These calculated values have been blurred a little, so none is exact.

In the case of nitrogen diffusing interstitially in WSe2 (P63/mmc, bulk 2H, net charge 0, unpaired electrons: 1), the E_m in the (0 0 1) plane from approximate DFT (r2SCAN) is 2.49 eV.
The energy of the highest-lying transition state in which the impurity atom moves for vacancy-assisted diffusion of substitutional aluminum on carbon sites in C (Fd-3m, diamond-cubic, doubly negative, unpaired electrons: 1) (remark: The r2SCAN search in the smaller supercell gave a path whose top lies 0.2 eV above this path's highest saddle in that same cell), according to approximate hybrid DFT (HSE06), is about 7.81 eV.
Going by approximate r²SCAN with hybrid band edges, the conduction band offset of the insulator with respect to the semiconductor for a-Nb0.8Sn0.2O2.4 on top of GaN (remark: a learned potential made the glass; this method failed a lab check: barrier for electrons) should be 1.0 eV.
We report the approximate DFT (r2SCAN) work of separation W_sep without relaxation for CoNi on amorphous HfSiO4 (remark: a learned potential made the glass) as about 0.96 J/m2.
Next is the fluorine-yttrium pair (F_O–Y_Ge) in α-quartz GeO2 (P3121), where approximate DFT (r2SCAN) puts the lowest total energy found for defects 3.63 Å apart minus that of the nearest pair in the 0 charge state at about 1.39 eV.
The approximate r²SCAN+rVV10 with HSE06 band edges prediction for the conduction band offset of the top layer with respect to the bottom layer of WSi2N4 on CdPSe3 is 0.80 eV.
Approximate hybrid DFT (HSE06) predicts the pair binding energy (positive if bound) for neutral pair from neutral constituents for As on Si's site next to N on C's site in 4H-SiC (P63mc) to be about 1.34 eV.
Method: approximate r²SCAN+rVV10 with HSE06 band edges; property: conduction band offset of the film with respect to the substrate; structure: a Ta3N5(023)/Bi2O2Se(101) junction; value: 1.40 eV.
Next is cobalt diffusing interstitially in GaN (doubly positive, unpaired electrons: 3), where approximate DFT (r2SCAN) puts the 3D migration energy E_m (upper bound) at about 1.59 eV.
With approximate hybrid DFT (HSE06), the pair binding energy (positive if bound) for E_F = E_v + E_g/2 for C on O's site next to Y on Zr's site in HfZrO4 (Pc, an ordered alloy) (remark: the host may rearrange around C_O(+4)) is 0.89 eV.
Approximate DFT (r2SCAN) puts the (0/−1) CTL above the VBM for Se on S's site next to a vacancy of S in 2H-MoS2 (P63/mmc) (remark: Se_S–v_S(-1) has its parts in two layers) at about 0.99 eV.
Checked the approximate hybrid DFT (HSE06) (+1/0) CTL above the VBM for the phosphorus-carbon pair (P_Si–C_i) in Si and got 0.61 eV.
We report the approximate DFT (r2SCAN) GB segregation energy at the energetically preferred site for technetium in aluminum at 450 K as -0.29 eV.
Estimated 3D migration energy E_m (upper bound) for indium diffusing interstitially in HfO2 (P21/c, monoclinic, singly positive) (approximate DFT (r2SCAN)): about 2.2 eV.
For the electron SBH shift of a-Mo0.33Si0.67/Si interface model 4 with Sb_Si in plane 2 (site 1, 4 Si in the first shell), approximate r²SCAN (VASP, relaxed, cells: 2, spin orbit: False) yields about -0.4 eV.
With the approximate hybrid DFT (HSE06) functional, the (+2/+1) CTL above the VBM for the hafnium-hafnium pair (Hf_Y–Hf_Y) in bixbyite Y2O3 works out to 4.7 eV.
With approximate r²SCAN+rVV10 with HSE06 band edges, the conduction band offset of the film with respect to the substrate for F-43m CdTe(110) on F-43m InP(110) is -0.4 eV.
